A machine-learned model estimated all of the following values to approximate the stated functional; they are not calculations or measurements. Some random noise has been added.

Note on a defect pair in ZnTe with the C_Te substitutional defect next to the Pd interstitial: neutral-pair binding energy (positive when the pair is more stable than its separate neutral parts) with estimated HSE06 is 2.2 eV.
For the binding energy (energy released when two neutral defects form a neutral pair) for Cd on the Ca sublattice in the first coordination shell of substitutional Si on the F site in CaF2 (Fm-3m), the estimated HSE06 value is about 0.81 eV.
Applied to the nearest-neighbour pair of the P-on-O substitution and interstitial Au in TiO2 (P42/mnm), estimated HSE06 gives the complex binding energy (sum of the two neutral formation energies minus that of the neutral pair) as 2.2 eV.
At the estimated HSE06 level, the pairwise binding energy for the first-neighbour pair formed by F occupying one O site and the Mn interstitial in α-Al2O3 (remark: all defects neutral) is -0.4 eV.
Q: What is the estimated HSE06 pair dissociation energy (energy needed to split the neutral pair into isolated neutral defects) for Ta occupying one Cu site in the first coordination shell of an extra C atom between lattice sites in cuprite Cu2O? A: 2.9 eV.
If estimated HSE06 is used for the nearest-neighbour pair of a single W adatom and the F-on-S substitution in monolayer WS2, the resulting neutral-pair binding energy (positive when the pair is more stable than its separate neutral parts) is 2.35 eV.
Estimated HSE06 defect-pair binding energy for the In_Y substitutional defect with an interstitial S atom as its nearest neighbour in bixbyite Y2O3 (remark: all defects neutral): about 1.18 eV.
The table lists the estimated HSE06 pair dissociation energy (energy needed to split the neutral pair into isolated neutral defects) for bulk 2H-WSe2 containing H on the Se sublattice and one Be atom in place of a host W atom as nearest neighbours as 1.2 eV.
Here the pair binding energy (neutral charge states, negative if unbound) for one P atom in place of a host O atom and interstitial Ru in adjacent positions in the rutile SnO2 lattice is given by estimated HSE06 as 3.1 eV.
The table lists the estimated HSE06 pair binding energy for the Zn interstitial and a single H interstitial on neighbouring sites in zinc-blende ZnTe (remark: all defects neutral) as about 1.84 eV.
In the case of the vanadium interstitial in the first coordination shell of a single Au atom replacing Al in α-Al2O3, the defect binding energy (pair and separate parts all uncharged, positive means bound) from estimated HSE06 is 6.9 eV.
Turning to the first-neighbour pair formed by the N-on-As substitution and an interstitial Nb atom in In0.5Ga0.5As, with In and Ga in alternate (001) planes (the real alloy is mostly random) (remark: all defects neutral), the estimated HSE06 pair binding energy amounts to 1.7 eV.
